Machine-learning estimates, not calculations

formula & space group & case & theory & remark & transition level ε(4+/2+) measured down from the CBM [eV] \\
\hline
monoclinic HfO2 & P21/c & I on O's site next to interstitial H & surrogate HSE & shallow levels aren't counted & 4.78 \\